{"compound": "C3H9NOSi", "space_group": "P2_1/c, No. 14", "method": "ML-r2SCAN+rVV10", "electron effective mass [m_e]": 1.31}
{"compound": "Li6MnCl8", "space_group": "Fm-3m", "method": "ML-r2SCAN+U", "electron effective mass [m_e]": 4.7}
{"compound": "Al5BO5", "space_group": "P3, No. 143", "method": "ML-HSE06 with spin-orbit coupling where it matters, over all directions", "electron effective mass [m_e]": 0.54}
{"compound": "KS3U", "space_group": "Pm-3m, No. 221", "method": "ML-r2SCAN+rVV10", "electron effective mass [m_e]": 3.0}